Learned estimates of DFT results for known or invented materials.

amorphous silicon aluminum strontium titanium oxide (Al/(Si+Al+Sr+Ti) = 0.18, Sr/(Si+Al+Sr+Ti) = 0.15, Ti/(Si+Al+Sr+Ti) = 0.11) / an ML model of a learned potential / volumetric mass density: 2.76 g/cm^3